Estimates, from a fitted model

ML-estimated band gap [eV]:
Sr2YSbO6 is 4.14
In4Fe(SbS5)2 is 1.24
K3Sb2I9 is 2.00
Si0.92Ga0.08C is 2.72
K0.08Na0.92RhO2 is 1.77
AgH6CrF4N3 is 3.07
Ca2Sr2Sb2O is 1.36
Ag2CaO6P2 is 3.72